Hf2VTa (P4/mmm) by ML-r2SCAN → shear modulus 51 GPa
Mn2Cr2MoSe10 (I41/amd) by ML-r2SCAN → bulk modulus 45.1 GPa
Ti3WSiB7 (Cmcm) by ML-r2SCAN → shear modulus 221 GPa
a-Ti0.55Si0.45O2 by an ML model of a learned potential → density 3.07 g/cm³